an ML model of the study of adsorption in HSE06 (starting from r2SCAN's structures) predicts that the (221) surface of lanthanum cobalt oxide La<sub>3</sub>CoO<sub>6</sub> (space group #36) has a F adsorption energy (HSE06) of -0.13 eV.
ML-r2SCAN+D3 predicts that amorphous As42Sb6Se23S29 (remark: a learned potential made the glass) has a predicted gap without tail states of 1.75 eV.
ML-r2SCAN with HSE06's shift predicts that amorphous Zr21Ge79 (remark: a learned potential made the glass; this method failed a lab check) has a predicted Tauc bandgap E<sub>g</sub> of 1.31 eV.
ML-HSE06+SOC gives the interface of In<sub>x</sub>Ga<sub>1−x</sub>P (x = 0.8125) with Al<sub>0.0625</sub>Ga<sub>0.9375</sub>As<sub>0.4375</sub>P<sub>0.5625</sub>, pseudomorphic on GaAs(001) (remark: this method failed a lab check) a VBM of the first layer relative to the second layer of -0.15 eV.